Machine-learning estimates, not calculations

t-ZrO₂ (001)/PbClF (001) / surrogate r2SCAN+rVV10 / work of separation 0.34 J/m^2
As (0001)/RbYS₂ (101̄4) / surrogate r2SCAN+rVV10 (remark: this method failed a lab check: work of separation) / work of separation 0.32 J/m^2